{"compound": "amorphous Ge27As28Se37Te8", "method": "ML-r2SCAN+D3", "remark": "a learned potential made the glass", "predicted bandgap energy with band tails omitted [eV]": 1.35}
{"compound": "amorphous Al₀.₅Si₀.₂₇La₀.₂₃O₁.₆₄", "method": "ML-r2SCAN", "remark": "a learned potential made the glass", "predicted electronic gap counting tail states [eV]": 4.30}
{"compound": "amorphous Si₀.₈Sc₀.₁₄Ti₀.₀₆O₁.₉₃", "method": "ML-HSE06", "remark": "a learned potential made the glass", "predicted electronic gap counting tail states [eV]": 5.12}
{"compound": "amorphous S₀.₄₇As₀.₄₃Si₀.₀₆Ge₀.₀₄", "method": "ML-r2SCAN+D3", "remark": "a learned potential made the glass", "predicted bandgap energy with band tails omitted [eV]": 1.93}
{"compound": "amorphous Ge38Si15S47", "method": "ML-r2SCAN+D3", "remark": "a learned potential made the glass", "predicted bandgap energy with band tails omitted [eV]": 1.68}
{"compound": "amorphous silicon aluminum strontium oxynitride (Si₀.₅₉Al₀.₃₂Sr₀.₀₉O₁.₁₄₆N₀.₄₀₃)", "method": "ML-r2SCAN", "remark": "a learned potential made the glass", "predicted electronic gap counting tail states [eV]": 3.62}
{"compound": "amorphous Te₀.₃₈Se₀.₃₄Ge₀.₁₅Si₀.₁₃", "method": "ML-r2SCAN+D3", "remark": "a learned potential made the glass", "predicted bandgap energy with band tails omitted [eV]": 1.29}
{"compound": "amorphous Te₀.₄₆Ge₀.₄₃Sb₀.₁₁", "method": "ML-r2SCAN+D3", "remark": "a learned potential made the glass", "predicted bandgap energy with band tails omitted [eV]": 0.95}